Estimates, from a fitted model

ML-estimated temperature of fusion [K]
F2, 78.0
LiHf4Mg2RhO12, 2047
Sm4Mg2Si3O14, 1924
rubidium tetrathiophosphate (Rb3PS4), 988
Cl3N, 192
Te5SeF16, 541
HoP2, 1760
CsOK, 848
P3Pd, 1153
sodium lutetium fluoride (NaLuF4), 1223
K8CeO6, 1195
RbSi2Br9, 389
TlSMnAs, 1004
Fe5Pt3, 1680
Ta2Se9, 988
Mn3B2H12, 721